Machine-learning estimates, not calculations

crystal & system & functional & binding energy E_b for n-type limit, E_F = E_c (isolated defects minus complex) [eV] \\
\hline
cubic diamond (C) & complex of a Mn interstitial defect and substitutional Be & ML-hybrid DFT (HSE06) & 2.17 \\